Machine-learning estimates, not calculations

CuAl(001) (C2/m)/YP(100) (Fm-3m)
functional: estimated r2SCAN+rVV10
separation work: 1.76 J/m^2

CuAlO2(01-12) (R-3m)/SrZnO2(001) (Pnma)
functional: estimated r2SCAN+rVV10
separation work: 1.97 J/m^2

Ni3B(001) (Pnma)/V3Sb(100) (Pm-3n)
functional: estimated r2SCAN+rVV10
separation work: 4.66 J/m^2

Al(111) (Fm-3m)/RbYS2(10-14) (R-3m)
functional: estimated r2SCAN+rVV10
remark: this method failed a lab check: work of separation
separation work: 0.49 J/m^2

Mg(0001) (P63/mmc)/CdS(110) (F-43m)
functional: estimated r2SCAN+rVV10
remark: this method failed a lab check: work of separation
separation work: 0.97 J/m^2

Ru(10-11) (P63/mmc)/NbGe2(10-10) (P6222)
functional: estimated r2SCAN+rVV10
separation work: 4.53 J/m^2

Mg2Sn(111) (Fm-3m)/As2Te3(001) (C2/m)
functional: estimated r2SCAN+rVV10
separation work: 0.63 J/m^2

Cmmm BiTi8O7(010) on Fm-3m VH2(111)
functional: estimated r2SCAN+rVV10
separation work: 1.67 J/m^2

Sn(101) (I41/amd)/FeCo(110) (Pm-3m)
functional: estimated r2SCAN+rVV10
separation work: 2.94 J/m^2

LaRu2(111) (Fd-3m)/HfIr3(111) (Pm-3m)
functional: estimated r2SCAN+rVV10
separation work: 3.9 J/m^2

PdTe(10-10) (P63/mmc)/TaSi2(0001) (P6422)
functional: estimated r2SCAN+rVV10
separation work: 2.21 J/m^2

Fd-3m HfMo2(100) on Pnma Ba3GeO(010)
functional: estimated r2SCAN+rVV10
remark: this method failed a lab check: work of separation
separation work: 1.89 J/m^2

Co2MnSi(111) (Fm-3m)/Au(100) (Fm-3m)
functional: estimated r2SCAN+rVV10
separation work: 3.14 J/m^2

SiC2N4(110) (Pn-3m)/AgAlTe2(101) (I-42d)
functional: estimated r2SCAN+rVV10
separation work: 0.54 J/m^2

V3Sn(100) (Pm-3n)/ZnIn2Se4(001) (I-4)
functional: estimated r2SCAN+rVV10
remark: this method failed a lab check: work of separation
separation work: 2.33 J/m^2

Fe3C(110) (Pnma)/ScSe(100) (Fm-3m)
functional: estimated r2SCAN+rVV10
separation work: 2.12 J/m^2